Learned estimates of DFT results for real and hypothetical materials

ML-DFT-HSE06 run on Ag1 Cu1 F8 Hg2 (P-3m1, trigonal) finished: electronic permittivity = 4.56
ML-DFT-HSE06 run on Ca3 Ge12 I1 Li5 O33 (Pmm2, orthorhombic) finished: electronic permittivity = 3.43
ML-r2SCAN+U and HSE06 run on Ca2 Te4 Zr1 (I4_1/acd, tetragonal) finished: electronic permittivity = 8.4
ML-DFT-r2SCAN run on Cs1 F6 P1 (Fm-3m, cubic) finished: electronic permittivity by r2SCAN = 1.86